Surrogate-model predictions

formula, method, remark, W_sep [J/m2]
Ca(111)/Ru-terminated RuSi(111), ML-r2SCAN+rVV10, "this method has passed no lab check, and failed one on pairs that react", 2.7
tetragonal CuGaS2(101)/hexagonal BeO(10-10), ML-r2SCAN+rVV10, -, 0.4
orthorhombic Ca3GeO(121)/tetragonal SnO2(110), ML-r2SCAN+rVV10, -, 2
Cd(0001)/diamond-type C(111), ML-r2SCAN+rVV10, this method failed its lab check, 0.6
cubic Ta(110)/cubic BP(110), ML-r2SCAN+rVV10, this method failed a lab check: work of separation, 4.5
hexagonal Ru(10-11)/tetragonal Nb4N5(001), ML-r2SCAN+rVV10, -, 3.1
Al(111)/V-terminated V3Si(111), ML-r2SCAN+rVV10, "this method has passed no lab check, and failed one on pairs that react", 3.4
orthorhombic Pd2B(101)/orthorhombic Pd3B(001), ML-r2SCAN+rVV10, -, 2.8
orthorhombic Y4C5(100)/orthorhombic DyCl3(001), ML-r2SCAN+rVV10, this method failed a lab check: work of separation, 1.2
cubic SrPd2(100)/tetragonal Sr2Nb5O9(001), ML-r2SCAN+rVV10, -, 1.5
hexagonal Ti(0001)/trigonal Sb2Te(0001), ML-r2SCAN+rVV10, -, 2.3
cubic TiN(100)/cubic RbAu(110), ML-r2SCAN+rVV10, this method failed a lab check: work of separation, 0.7
hexagonal ThNi2(10-10)/tetragonal AgGaS2(110), ML-r2SCAN+rVV10, this method failed a lab check: work of separation, 2.3
hexagonal PtSb(10-10)/cubic SrZrO3(100), ML-r2SCAN+rVV10, this method failed a lab check: work of separation, 0.9
Pb(111)/B-terminated AlB2(0001), ML-r2SCAN+rVV10, "this method has passed no lab check, and failed one on pairs that react", 1.3
orthorhombic YSi(001)/hexagonal Pt2Ge(10-10), ML-r2SCAN+rVV10, -, 3.2
RuAl(110)/Ni2B(112), ML-r2SCAN+rVV10, "this method has passed no lab check, and failed one on pairs that react", 4.4
Nb(110)/YB2(10−11), ML-r2SCAN+rVV10, "this method has passed no lab check, and failed one on pairs that react", 3.2
monoclinic NbSb2(001)/orthorhombic Y3GaO6(110), ML-r2SCAN+rVV10, this method failed a lab check: work of separation, 1.4
tetragonal In(001)/cubic Y2C3(110), ML-r2SCAN+rVV10, -, 1.8
orthorhombic Zr2Se(100)/rhombohedral CdCN2(01-12), ML-r2SCAN+rVV10, this method failed a lab check: work of separation, 1
cubic Cu(110)/rhombohedral InSe(0001), ML-r2SCAN+rVV10, this method failed a lab check: work of separation, 0.9
hexagonal CoSn(0001)/cubic MgPd(100), ML-r2SCAN+rVV10, -, 3
P63/mmc Pt2B(0001) on F-43m GaSb(110), ML-r2SCAN+rVV10, this method failed a lab check: work of separation, 2.1
orthorhombic NiB(111)/hexagonal LaCu2(0001), ML-r2SCAN+rVV10, -, 2.9
cubic TiN(100)/triclinic Mg2V2O7(010), ML-r2SCAN+rVV10, this method failed a lab check: work of separation, 1.3
hexagonal Sc5Ge3(10-10)/cubic Nb(110), ML-r2SCAN+rVV10, -, 3.7
I4/mcm Ni2B(211) on Fm-3m Co(100), ML-r2SCAN+rVV10, -, 4.3
cubic NbC(100)/orthorhombic Ni2Ge(001), ML-r2SCAN+rVV10, -, 2.8
cubic SrN2O6(110)/cubic AlP(110), ML-r2SCAN+rVV10, -, 0.6
cubic NiAl(110)/monoclinic ScTaO4(010), ML-r2SCAN+rVV10, this method failed a lab check: work of separation, 1.1
cubic ErMg(100)/orthorhombic SrNbO3(101), ML-r2SCAN+rVV10, -, 3.1